Machine-learning estimates, not calculations

We ran ML-predicted r2SCAN+rVV10 on a tetragonal Ti5Si4(101)/hexagonal Pd2Ge(10-10) junction and found that its separation work is 3.47 J m-2. We ran ML-predicted r2SCAN+rVV10 on Ni(111) on B-ended Mo2B(001) (CuAl2 structure) (remark: this method has passed no lab check, and failed one on pairs that react) and found that its ideal work of separation (W_sep) is 4.69 J m-2. We ran ML-predicted r2SCAN+rVV10 on a cubic PtAl(100)/tetragonal TiAl(101) junction and found that its separation work is 3.45 J m-2. We ran ML-predicted r2SCAN+rVV10 on a cubic Laves phase YRh2(111)/tetragonal FePd(001) junction and found that its separation work is 3.83 J m-2.